{"compound": "cubic CdS(110)/Sr2Ge(001) heterostructure", "method": "ML-r2SCAN+rVV10 with HSE06 band edges", "conduction band lineup (film measured from the substrate) [eV]": -0.57}
{"compound": "KMgF3(100)/tetragonal PbO(001) heterostructure", "method": "ML-r2SCAN+rVV10 with HSE06 band edges", "conduction band lineup (film measured from the substrate) [eV]": 4.04}